{"compound": "hexagonal BiCo6Sn5", "space_group": "P-6", "method": "ML-r2SCAN", "Young's modulus [GPa]": 152}